Machine-learning estimates, not calculations

Q: What does ML-estimated HSE06 hybrid DFT give for a complex of an interstitial Ni atom and an interstitial vanadium atom in Si?
A: The E_bind for (Ni_i-vanadium_i)^× from Ni_i^× + vanadium_i^× (positive means attraction) is 0.42 eV.

Task: estimate the ML-predicted HSE06 result for an extra C atom between lattice sites and one Lu atom in place of a host Hf atom side by side in monoclinic HfO2.
Answer: binding energy (positive if they attract) (Fermi level at mid-gap) 1.19 eV

Q: What does ML-HSE06 give for interstitial arsenic diffusion in TiO2 [P42/mnm] (rutile, charge +1)?
A: The long-range migration barrier is 0.9 eV.

Task: estimate the ML-estimated HSE06 result for the nearest-neighbour pair of Cd on the Zr sublattice and Na substituting for Hf in HfZrO4 [Pc] (an ordered alloy).
Answer: binding energy (positive if they attract) (Cd_Zr(-1) + Na_Hf(0) → Cd_Zr–Na_Hf(-1)) 0.99 eV

Task: estimate the ML-HSE06 result for the nearest-neighbour pair of the S monovacancy and one As atom in place of a host S atom in bulk 2H-MoS2.
Answer: binding energy with pair and constituents neutral 0.4 eV

Task: estimate the surrogate HSE06 result for Al in place of one Zr atom next to an extra, interstitial Zr atom in monoclinic ZrO2.
Answer: binding energy of the complex formed via Al_Zr(-1) + Zr_i(+1) → Al_Zr–Zr_i(0) 1.21 eV

Q: What does ML-HSE06 give for the Sb_Ge-Mn_i complex in rutile GeO2 (remark: shallow levels aren't counted)?
A: The +5/+4 level, VBM-referenced is 0.13 eV.

Task: estimate the estimated HSE06 result for substitutional hafnium on the gallium sublattice next to hafnium in place of one gallium atom in β-Ga2O3.
Answer: reaction energy gain for Hf_Ga(+1) + Hf_Ga(+1) → Hf_Ga–Hf_Ga(+2) -0.32 eV

Q: What does ML-r2SCAN give for the interstitial Ag atom, q = 0 in Al2O3 (corundum)?
A: The kinetic barrier to long-range diffusion is 1.32 eV.

Q: What does ML-estimated HSE06 give for the -2 state of Se_P bound to a nearest-neighbour P vacancy in InP [F-43m] (zinc-blende)?
A: The migration barrier is 2.44 eV.

Task: estimate the ML-predicted HSE06 result for the Sc-on-Si substitution next to the Co_i defect in Si2N2O [Cmc21].
Answer: complex binding energy with E_F at mid-gap 1.24 eV

Q: What does ML-estimated HSE06 give for the Cl_N-Mn_i pair in wurtzite GaN?
A: The binding energy (positive if they attract) (Cl_N(+2) + Mn_i(+1) → Cl_N–Mn_i(+3)) is -1.18 eV.